formula & method & remark & estimated E$_g$ excluding tail states [eV] \\
\hline
amorphous germanium-antimony-tellurium-selenium (9 at.% Ge, 12 at.% Sb, 56 at.% Te and 23 at.% Se) & ML-r2SCAN+D3 & a learned potential made the glass & 1.03 \\